Estimated by a model fitted to DFT

When an Al–Re defect pair (Al_In–Re_Zn) in InGaZnO4 (space group P2/m) (ordered alloy) is calculated with ML-HSE06 hybrid DFT, the binding energy (positive if they attract) (Al_In(0) + Re_Zn(+4) → Al_In–Re_Zn(+4)) is -0.01 eV.
We ran ML-predicted HSE06 hybrid DFT on a Ta–Co defect pair (Ta_La–Co_i) in rhombohedral LaAlO3 and found that its binding energy (positive if they attract) (Fermi level at mid-gap) is 0.38 eV.
When Cl on N's site next to Hf on B's site in h-BN (space group P63/mmc) is calculated with ML-predicted HSE06 hybrid DFT, the binding energy (positive if they attract) (Cl_N(0) + Hf_B(+1) → Cl_N–Hf_B(+1)) is 2.69 eV.
When an oxygen divacancy (Vac_O–Vac_O) in B1 MgO is calculated with estimated HSE06 hybrid DFT, the binding energy (positive if they attract) (Fermi level at mid-gap) is -0.28 eV.
We ran estimated HSE06 hybrid DFT on a F–vacancy defect pair (F_As–Vac_As) in zincblende GaAs (space group F-43m) and found that its binding energy (positive if they attract) (F_As(+2) + v_As(+1) → F_As–v_As(+3)) is 0.13 eV.
When substitutional S next to substitutional vanadium in C (space group Fd-3m) is calculated with ML-estimated HSE06 hybrid DFT, the binding energy (positive if they attract) (between neutral defects) is 2.24 eV.
When a P–Cl defect pair (P_Ga–Cl_i) in CuAu-I ordered In0.5Ga0.5As (space group P-4m2) (ordered alloy) is calculated with estimated HSE06 hybrid DFT, the binding energy (positive if they attract) (Fermi level at mid-gap) is 0.84 eV.
When a Mn–Sc defect pair (Mn_Mo–Sc_Mo) in 2H-MoS2 (space group P63/mmc) is calculated with ML-HSE06 hybrid DFT, the binding energy (positive if they attract) (Mn_Mo(0) + Sc_Mo(-2) → Mn_Mo–Sc_Mo(-2)) is 0.17 eV.
When a H–Na defect pair (H_i–Na_i) in 4H-SiC is calculated with ML-HSE06 hybrid DFT, the binding energy (positive if they attract) (H_i(+1) + Na_i(+1) → H_i–Na_i(+2)) is -0.08 eV.
When a Ba–Cu defect pair (Ba_Zr–Cu_i) in monoclinic ZrO2 (space group P21/c) is calculated with ML-estimated HSE06 hybrid DFT, the binding energy (positive if they attract) (Ba_Zr(-2) + Cu_i(-1) → Ba_Zr–Cu_i(-3)) is 0.17 eV.
We ran ML-estimated HSE06 hybrid DFT on a vacancy–N defect pair (Vac_Al–N_i) in wurtzite AlN and found that its binding energy (positive if they attract) (v_Al(-1) + N_i(+1) → v_Al–N_i(0)) is 4.18 eV.
When a Fe–Sc defect pair (Fe_Hf–Sc_Hf) in HfO2 (space group Pca21) is calculated with ML-estimated HSE06 hybrid DFT, the binding energy (positive if they attract) (Fe_Hf(-2) + Sc_Hf(-1) → Fe_Hf–Sc_Hf(-3)) is -0.26 eV.